Estimates, from a fitted model

For each compound: ML-estimated C44 [GPa]; ML-estimated bulk modulus [GPa]
Zr5S8 43 75
Nb0.87Ge0.08B1.92 230 286
Ta8As 90 206
K2ZnGaPS6 13 24.3
Ag0.97Au0.03 46 106
La2S0.3O2.7 58 111
Cs3Ni11BiAs8 23 60
CuRh4 150 231
Mg3Ga2(SiO4)3 80 163
Si2H 17 31.2
La3CoAl4 40 67
Mg0.97Mn0.03Ni2 69 128
Se0.9S0.1 15 14.8
Zn2Se3 25 46.5
NbFV 59 159
Zn3Al2(SiO4)3 90 179